Machine-learning estimates, not calculations

P on the O sublattice paired with substitutional Sc on the Zn site at nearest-neighbour distance in wurtzite ZnO was studied in ML-predicted HSE06 (remark: shallow levels aren't counted), where its thermodynamic charge transition level (+2/+1) from the valence band equals 0.53 eV.